Learned estimates of DFT results for materials that may not exist (not calculations).

Calculations on In0.4375Al0.3125Ga0.25As0.4375P0.5625/Al0.3125Ga0.6875As0.5P0.5 on GaAs(001) with ML-HSE06 with spin–orbit coupling (remark: this method failed a lab check) yield a valence band lineup (In0.4375Al0.3125Ga0.25As0.4375P0.5625 measured from Al0.3125Ga0.6875As0.5P0.5) of -0.03 eV.

Calculations on GaAsSb (Sb content 50%)/In0.25Al0.0625Ga0.6875As, pseudomorphic on InP(001) with ML-HSE06 with spin–orbit coupling (remark: this method failed a lab check) yield a valence band lineup (GaAs0.5Sb0.5 measured from In0.25Al0.0625Ga0.6875As) of 0.32 eV.

With ML-HSE06 with spin–orbit coupling, we obtain for In0.8125Al0.1875As0.1875P0.8125/InGaP (In content 87.5%), pseudomorphic on InP(001) (remark: this method failed a lab check) a valence band lineup (In0.8125Al0.1875As0.1875P0.8125 measured from In0.875Ga0.125P) of -0.02 eV.

Calculations on GaSb/In0.125Ga0.875Sb on Al0.0625Ga0.9375Sb(001) with ML-HSE06 with spin–orbit coupling (remark: this method failed a lab check) yield a valence band lineup (GaSb measured from In0.125Ga0.875Sb) of -0.04 eV.

Calculations on GaAs0.0625Sb0.9375/GaAs on Si0.75Ge0.25(001) with ML-HSE06 with spin–orbit coupling (remark: this method failed a lab check) yield a valence band lineup (GaAs0.0625Sb0.9375 measured from GaAs) of 1.11 eV.

Calculations on InAlAs (In content 81.25%)/InAlSb (In content 25%), pseudomorphic on In0.625Al0.375Sb(001) with ML-HSE06 with spin–orbit coupling (remark: this method failed a lab check) yield a valence band lineup (In0.8125Al0.1875As measured from In0.25Al0.75Sb) of -0.08 eV.

With ML-HSE06 with spin–orbit coupling, we obtain for In0.0625Al0.25Ga0.6875As/Al0.25Ga0.75As0.9375Sb0.0625 on GaAs0.8125P0.1875(001) (remark: this method failed a lab check) a valence band lineup (In0.0625Al0.25Ga0.6875As measured from Al0.25Ga0.75As0.9375Sb0.0625) of -0.10 eV.

With ML-HSE06 with spin–orbit coupling, we obtain for In0.125Ga0.875As0.8125P0.1875/In0.25Al0.75As0.3125P0.6875, pseudomorphic on In0.125Al0.875P(001) (remark: this method failed a lab check) a valence band lineup (In0.125Ga0.875As0.8125P0.1875 measured from In0.25Al0.75As0.3125P0.6875) of 0.71 eV.

With ML-HSE06 with spin–orbit coupling, we obtain for HgZnS (Hg content 56.25%)/Al0.8125Ga0.1875N0.875Sb0.125, pseudomorphic on In0.25Ga0.75As(110) (remark: this method failed a lab check) a valence band lineup (Hg0.5625Zn0.4375S measured from Al0.8125Ga0.1875N0.875Sb0.125) of -0.08 eV.

Calculations on In0.5Ga0.5As0.5625P0.4375/InGaP (In content 31.25%), pseudomorphic on InAs(001) with ML-HSE06 with spin–orbit coupling (remark: this method failed a lab check) yield a valence band lineup (In0.5Ga0.5As0.5625P0.4375 measured from In0.3125Ga0.6875P) of 0.04 eV.

Calculations on gallium arsenide/Hg0.125Zn0.875S0.25Se0.75, pseudomorphic on GaAs(001) with ML-HSE06 with spin–orbit coupling (remark: this method failed a lab check) yield a valence band lineup (GaAs measured from Hg0.125Zn0.875S0.25Se0.75) of 0.83 eV.

Calculations on HgMgTe (Hg content 62.5%)/Hg0.3125Zn0.5625Cd0.125Te, pseudomorphic on Cd0.8125Mg0.1875Te(001) with ML-HSE06 with spin–orbit coupling (remark: this method failed a lab check) yield a valence band lineup (Hg0.625Mg0.375Te measured from Hg0.3125Zn0.5625Cd0.125Te) of -0.18 eV.

With ML-HSE06 with spin–orbit coupling, we obtain for Si0.46875Ge0.53125/Si0.75Ge0.25 on GaAs(001) (remark: this method failed a lab check) a valence band lineup (Si0.46875Ge0.53125 measured from Si0.75Ge0.25) of 0.16 eV.

With ML-HSE06 with spin–orbit coupling, we obtain for HgMgTe (Hg content 62.5%)/AlAsSb (Sb content 62.5%), pseudomorphic on CdTe(001) (remark: this method failed a lab check) a valence band lineup (Hg0.625Mg0.375Te measured from AlAs0.375Sb0.625) of -0.32 eV.

With ML-HSE06 with spin–orbit coupling, we obtain for In0.5625Ga0.4375As0.875P0.125/In0.5Al0.5As on InAs(001) (remark: this method failed a lab check) a valence band lineup (In0.5625Ga0.4375As0.875P0.125 measured from In0.5Al0.5As) of 0.23 eV.

With ML-HSE06 with spin–orbit coupling, we obtain for In0.5625Ga0.4375As/Al0.75Ga0.25Sb on GaSb(001) (remark: this method failed a lab check) a valence band lineup (In0.5625Ga0.4375As measured from Al0.75Ga0.25Sb) of -0.13 eV.